Surrogate-model predictions

estimated r2SCAN+rVV10 gives Cu$_3$Al(100) (Pmmn)/RhTe(10$\bar{1}$0) (P6$_3$/mmc) a work of separation (WoS) of 1.51 J/m2. estimated r2SCAN+rVV10 gives P4/nmm InBi(001) on F-43m GaAs(100) (remark: this method failed a lab check: work of separation) a work of separation (WoS) of 0.51 J/m2. estimated r2SCAN+rVV10 predicts that HfMo$_2$(110) (Fd$\bar{3}$m)/K$_3$AuO(110) (Pm$\bar{3}$m) (remark: this method failed a lab check: work of separation) has a work of separation (WoS) of 2.15 J/m2. estimated r2SCAN+rVV10 gives Mg(0001) (P6$_3$/mmc)/B$_{13}$C$_2$(01$\bar{1}$5) (R$\bar{3}$m) a work of separation (WoS) of 2.86 J/m2. estimated r2SCAN+rVV10 predicts that Hf(0001) (P6$_3$/mmc)/Ag$_2$F(10$\bar{1}$0) (P$\bar{3}$m1) has a work of separation (WoS) of 4.17 J/m2. estimated r2SCAN+rVV10 predicts that MoC(10$\bar{1}$0) with an Ag(001) overlayer (remark: this method has passed no lab check, and failed one on pairs that react) has an interfacial cleavage energy of 2.56 J/m2. estimated r2SCAN+rVV10 gives SrCaSn(001) (Pnma)/Li$_2$PdO$_2$(011) (Immm) a work of separation (WoS) of 0.78 J/m2. estimated r2SCAN+rVV10 predicts that VN(110) with an Y(0001) overlayer (remark: this method has passed no lab check, and failed one on pairs that react) has an interfacial cleavage energy of 3.84 J/m2. estimated r2SCAN+rVV10 predicts that Fm-3m Rh2P(100) on Fm-3m ScSb(100) has a work of separation (WoS) of 3.09 J/m2. estimated r2SCAN+rVV10 gives Pd(111) on Ta2C(01−11) (anti-CdI2 structure) (remark: this method has passed no lab check, and failed one on pairs that react) an interfacial cleavage energy of 4.31 J/m2. estimated r2SCAN+rVV10 gives Pmmn Ag3Sn(100) on Pmmn Cu3Ge(001) a work of separation (WoS) of 2 J/m2. estimated r2SCAN+rVV10 gives Co$_2$MnSi(110) (Fm$\bar{3}$m)/LiZnN(110) (F$\bar{4}$3m) (remark: this method failed a lab check: work of separation) a work of separation (WoS) of 2.03 J/m2. estimated r2SCAN+rVV10 gives F-43m BP(100) on Fm-3m Cs2SnCl6(100) a work of separation (WoS) of 0.2 J/m2. estimated r2SCAN+rVV10 gives TiGa$_3$(001) (I4/mmm)/ZnGa$_2$Se$_4$(001) (I$\bar{4}$) (remark: this method failed a lab check: work of separation) a work of separation (WoS) of 2.02 J/m2. estimated r2SCAN+rVV10 predicts that HfRu(100) (Pm$\bar{3}$m)/Zr$_5$Te$_4$(100) (I4/m) has a work of separation (WoS) of 2.73 J/m2. estimated r2SCAN+rVV10 gives InTaO$_4$(010) with a Ba(110) overlayer (remark: this method failed a lab check: a work of adhesion's change between two substrates) an interfacial cleavage energy of 2.25 J/m2. estimated r2SCAN+rVV10 predicts that YSi$_2$(10$\bar{1}$0) (P6/mmm)/V$_3$S(100) (I$\bar{4}$2m) has a work of separation (WoS) of 3.03 J/m2. estimated r2SCAN+rVV10 predicts that Pnnm CrB4(101) on P4/nmm LiOH(001) (remark: this method failed a lab check: work of separation) has a work of separation (WoS) of 0.37 J/m2. estimated r2SCAN+rVV10 gives P4/nmm NdOCl(001) on Fd-3m MgAl2O4(100) a work of separation (WoS) of 1.51 J/m2. estimated r2SCAN+rVV10 predicts that Hf(0001) (P6$_3$/mmc)/CuAu(101) (P4/mmm) has a work of separation (WoS) of 3.91 J/m2. estimated r2SCAN+rVV10 predicts that Fm-3m HoS(100) on Fm-3m NbN(100) has a work of separation (WoS) of 1.51 J/m2. estimated r2SCAN+rVV10 predicts that ScSe(100) (Fm$\bar{3}$m)/Er$_2$O$_2$Se(01$\bar{1}$1) (P$\bar{3}$m1) (remark: this method failed a lab check: work of separation) has a work of separation (WoS) of 1.22 J/m2. estimated r2SCAN+rVV10 gives Cmcm CaAg(010) on Pnma Pt3Ge2(101) a work of separation (WoS) of 2.31 J/m2. estimated r2SCAN+rVV10 predicts that AuSn(10$\bar{1}$0) (P6$_3$/mmc)/Cr$_5$B$_3$(001) (I4/mcm) has a work of separation (WoS) of 3.04 J/m2.